Estimated by a model fitted to DFT

At the estimated r2SCAN+rVV10 level, P4/mcc TaTe4 (100)/P63/mmc Os (0001) shows a work of separation of 1.6 J/m².

At the estimated r2SCAN+rVV10 level, Pm-3m ScPd3 (110)/P-6m2 TaN (10-10) shows a work of separation of 2.5 J/m².

According to estimated r2SCAN+rVV10, a Pb (001) coating on W-terminated WC (0001) (tungsten carbide structure) (remark: this method has passed no lab check, and failed one on pairs that react) has a work of separation of 2.4 J/m².

At the estimated r2SCAN+rVV10 level, Fm-3m Cu(100) on P21/c Co2Al9(001) shows a work of separation of 3.2 J/m².

At the estimated r2SCAN+rVV10 level, R-3m LiRhO2 (0001)/P-4m2 Si3Ge (112) [diamond structure (110)] shows a work of separation of 0.6 J/m².

According to estimated r2SCAN+rVV10, Im-3m Mo(110) on Cmcm NbB(001) has a work of separation of 5.1 J/m².

According to estimated r2SCAN+rVV10, P6/mmm SrAg5 (10-10)/Fm-3m AgCl (100) (remark: this method failed a lab check: work of separation) has a work of separation of 1.5 J/m².

At the estimated r2SCAN+rVV10 level, R-3m CdCN2(01-12) on Pnma Sr3GeO(100) shows a work of separation of 1 J/m².